Predictions of a model fitted to DFT for real and hypothetical materials

Compound  Space group  Case  Theory  Remark  Result
Cu3(PO4)2 (copper(II) phosphate)  P1  -  ML-DFT (r2SCAN)  -  me* 14.6 mₑ
TaP  Fm-3m  P migration by the vacancy mechanism, path: the easiest  ML-r2SCAN on a learned potential's paths  -  diffusion barrier 1.67 eV
PbCdO3·H2O  Amm2  -  ML-DFT (r2SCAN)  -  ion-clamped dielectric constant 4.84
LiAuTi2  Fm-3m  -  ML-r2SCAN+rVV10, from the Fermi surface  -  mean plasma energy ħω_p 2.93 eV
Si50Al24C18O8 glass (ρ = 2.493 g/cm³)  -  -  ML-r2SCAN+rVV10  a learned potential made the glass  modulus of elasticity in tension 158 GPa
Mg4RuCo3Sr2  P-4m2  -  ML-DFT (r2SCAN)  -  enthalpy of formation 0.13 eV per atom
Ga3AsTe3  Cm  (010)-oriented surface  ML-DFT (r2SCAN)  -  valence band maximum below the vacuum level 5.08 eV
ScRb2SbSe2S2  R-3m  -  ML-DD-r2SCANH with spin-orbit coupling  -  estimated energy gap 1.56 eV
GaPdNb4  P4/mcc  (001)-oriented surface  ML-RPBE  -  nitrogen adsorption energy calculated with the RPBE functional -2.51 eV
α-B6O(01-12)/orthorhombic Ca2SiO4(100) stack  -  -  ML-r2SCAN+rVV10 with HSE06 band edges  -  valence band step from Ca2SiO4 to B6O 2.64 eV
Ni3V2Al12Ta6Ba  Amm2  -  ML-DFT (r2SCAN)  -  shear modulus 85 GPa
Pd8Sn4Ni9Nb8Ca4  R3  -  ML-DFT (r2SCAN)  -  estimated energy gap 0.00 eV
CaWO4  P2/c  Ca migration by the vacancy mechanism, charge: 2, path: the easiest  ML-r2SCAN on a learned potential's paths  -  diffusion barrier 1.46 eV
ZnLa2S4  Pnma  -  ML-hybrid DFT (HSE06)  -  estimated energy gap 3.40 eV
Au alloyed with N (T = 550 K)  -  -  ML-DFT (r2SCAN)  -  ΔG_seg at grain boundaries -0.34 eV
Ba6Sr8Ga7Au3  P4/mmm  -  ML-DFT (r2SCAN)  -  plasma frequency 2.05 eV
SnP2S9  P-1  (10-1) surface, from the bulk band edges  ML-hybrid DFT (HSE06)  -  valence band maximum below the vacuum level 6.68 eV
P42/nmc ZrO2(001) on P-1 CaGe2Te5(10-1)  -  -  ML-r2SCAN+rVV10  this method failed a lab check  W_sep 0.39 J m⁻²
cubic GaAs(100) with an orthorhombic BaI2(100) overlayer, lattice match 4  -  -  ML-r2SCAN+rVV10  this method failed a lab check  W_sep 0.42 J m⁻²
Ba5Mn2Nb3Au6S17  Pmm2  (001) surface  ML-DFT (r2SCAN)  -  surface formation energy 0.43 J m⁻²
Cu2SiSe3  Cc  Co_Cu  ML-DD-RSH-CAM  further charges may be stable  trap level Et − Ev (+1/0) 1.53 eV
crystalline Ta3Mo on top of a-Al2O3, interfacial oxygen 2 nm⁻²  -  -  ML-DFT (r2SCAN)  a learned potential made the glass; this method failed a lab check  EWF 4.05 eV
ZnSe/In0.3125Al0.6875As0.75Sb0.25 interface grown on In0.8125Al0.1875Sb(001)  -  -  ML-HSE06+SOC  this method failed a lab check  conduction band step from ZnSe to In0.3125Al0.6875As0.75Sb0.25 0.38 eV
InBaAsS4  I-4  -  ML-hybrid DFT (HSE06)  -  ion-clamped dielectric constant 5.12
CdFe2S4  I-4  -  ML-DFT (r2SCAN)  -  enthalpy of formation -0.59 eV per atom
rhombohedral MoS2(0001) with a trigonal Ge2Sb2Te5(0001) overlayer  -  -  ML-r2SCAN+rVV10  this method failed a lab check  W_sep 0.29 J m⁻²
CuSrN  Pnma  -  ML-DFT (r2SCAN)  -  effective mass of holes 1.66 mₑ
YSe2 (yttrium diselenide)  R3m  Se interstitial migration, path: the easiest  ML-r2SCAN+rVV10 on a learned potential's paths  -  diffusion barrier 0.48 eV
face-centered cubic Au(111)/bixbyite Dy2O3(110) Schottky contact  -  -  ML-r2SCAN+rVV10 with HSE06 band edges  this method failed a lab check; 4f levels left out  n-type barrier height 3.08 eV
orthorhombic CaZrO3(001) with a tetragonal Bi2OS2(001) overlayer  -  -  ML-r2SCAN+rVV10  this method failed a lab check  W_sep 0.74 J m⁻²
CaCu5-type Co5Th  -  (10-10)-oriented surface  an ML model of the study of adsorption in HSE06 (starting from r2SCAN's structures)  -  CO adsorption energy (HSE06) -2.31 eV
Ni3SrAs3  Pm-3n  -  ML-DFT (r2SCAN)  -  plasma frequency 4.00 eV